ML-r2SCAN gives a (111)-oriented surface of PtPd₂Zn (space group P4/mmm) a work function of 5.0 eV.

ML-r2SCAN gives TbCu4Au (space group F-43m) a plasma frequency of 3.6 eV.

ML-r2SCAN+rVV10 gives amorphous W₀.₇₂H₀.₂₈ (1.823 g/cc) (remark: a learned potential made the glass) a formation energy of 0.4 eV/atom.

ML-r2SCAN with HSE06 band edges predicts that F incorporated on the O sublattice in olivine Mg₂GeO₄ (remark: further charges may be stable) has a transition level above valence band (0/-1) of 4.4 eV.

ML-r2SCAN+rVV10 with HSE06 band edges gives the LaOF(100) [P4/nmm]/CdSe(11-20) [P6₃mc] heterojunction a valence offset (film less substrate) of -1.8 eV.

ML-r2SCAN gives the (101) surface of CaAg2SiSe4 (space group I222) an ionization energy of 4.6 eV.

ML-r2SCAN predicts that a neutral Fe vacancy defect in Ir₃Fe₅ (space group C2/c) (in the iron-rich limit) has a formation energy of 1.7 eV.

ML-r2SCAN gives Rh₇Pt₂₂Zr₄Y₂₈ (space group Pmm2) a formation energy of -1.2 eV/atom.

ML-r2SCAN+rVV10 predicts that LiAg2NbSe4 (space group P-42m) has a mean electron effective mass of 1.6 m_e.

ML-DD-RSH-CAM with spin-orbit coupling gives Hf₂NaK₃Te₆ (space group C2/m) an estimated band gap of 1.7 eV.

ML-r2SCAN+rVV10 gives an YPd₃(100) [Pm-3m]/SrS₂(112) [I4/mcm] junction (remark: this method failed a lab check) a work of separation of 2.0 J/m².

ML-r2SCAN predicts that Ni₉YSi₂ (space group I4₁/amd) has a plasma frequency of 2.7 eV.

ML-HSE06+SOC gives In0.5625Ga0.4375As/In0.3125Ga0.6875As0.9375P0.0625 on InP(001) (remark: this method failed a lab check) a hole barrier from the first layer into the second of -0.1 eV.

ML-r2SCAN with HSE06 band edges predicts that AlGaN₂(0001) contacted by YS (remark: this method failed a lab check) has an electron barrier of 1.3 eV.

an ML model of a dielectric-dependent hybrid+SOC gives β-In0.5Ga1.5O3/β-Al0.75In0.5Ga0.75O3 on β-AlGaO3(001) (remark: this method failed a lab check) an electron barrier from the first layer into the second of 0.4 eV.

ML-r2SCAN+rVV10 predicts that a (102)-oriented surface of Sr₂Pb₃Te₆ (space group Fddd) has a surface energy of 0.4 J/m2.